Values estimated by a neural network for possibly hypothetical materials (not simulated directly).

With ML-r2SCAN, we obtain for Sr₈Sn₇Ge (Cm) a width of hyperbolic range of 0.000 eV.